Surrogate-model predictions for materials that may not exist (not first-principles results)

Dy12Bi3Au2SeN6 in Imm2, no. 44 by ML-r2SCAN => colour CIELAB (L*) 66.9
La-Rh-Cu compound La8RhCu2 in C2/m, no. 12 by ML-r2SCAN => spin polarisation at Fermi level 3 %
bismuth nickel oxide (Bi2Ni2O5) in P2_12_12, no. 18 by ML-r2SCAN+U => highest phonon frequency 642 cm-1
yttrium manganese beryllium carbide (Y2MnBeC) in P4/mmm, no. 123 by ML-r2SCAN => mean sound speed 4.10 km/s
La4Hf6Zn2Cu3O23 in P21/c, at 300 K by ML-r2SCAN => lattice thermal conductivity (c) 2.60 W/(m K)
La-Ni-Ir-Al compound LaNiIrAl5 in Imm2, no. 44 by ML-r2SCAN => log moment slope with log volume 2.37
palladium bromide (PdBr2) in P2_1/c, no. 14 by ML-r2SCAN+rVV10 => predicted least direct gap 1.09 eV
Fe2CoSi2Pt3 in I4/mmm, no. 139 by ML-r2SCAN => unscreened plasma energy of free electrons 4.49 eV